ML-r²SCAN predicts that Mg2GaAg4Bi in P4/mmm has a N(EF) including spin-orbit coupling of 0.243 per eV per atom.
ML-r²SCAN predicts that Ta3Pt2N in P4132 has a N(EF) including spin-orbit coupling of 0.561 per eV per atom.